Neural-network predictions for known or invented materials (not calculations)

Within ML-DFT-r2SCAN, the (20-1) surface of Ac3GaMg2 (#12) is found to have a work function φ of 2.8 eV.

The (0001) surface of NdPa2O6 (P-3m1) was studied in ML-r²SCAN+rVV10, where its work function φ equals 2.6 eV.